Estimated by a model fitted to DFT

Formula & Method & Remark & Work of separation [J/m²] \\
\hline
Ti(0001) on TiB(101) & surrogate r2SCAN+rVV10 & this method has passed no lab check, and failed one on pairs that react & 5.16 \\
MoS2(0001) (P63/mmc) grown on Cs2SnCl6(111) (Fm-3m) & surrogate r2SCAN+rVV10 & - & 0.25 \\
Ta2O5(110) (C2/c) grown on AlWO4(20-1) (C2/m) & surrogate r2SCAN+rVV10 & - & 0.65 \\
Tc(10-11) (P63/mmc) grown on Zr(10-11) (P63/mmc) & surrogate r2SCAN+rVV10 & - & 4.82 \\
C(0001) (P63/mmc) grown on Ti3Al(0001) (P63/mmc) & surrogate r2SCAN+rVV10 & - & 1.41 \\
Pr2O2Te(101) (I4/mmm) grown on AlF3(01-12) (R-3c) & surrogate r2SCAN+rVV10 & - & 0.39 \\
Pmn21 Ag3PS4(100) on P3121 BiPO4(10-10) & surrogate r2SCAN+rVV10 & - & 0.33 \\
Fd-3m ZrW2(111) on Fd-3m YIr2(111) & surrogate r2SCAN+rVV10 & - & 6.25 \\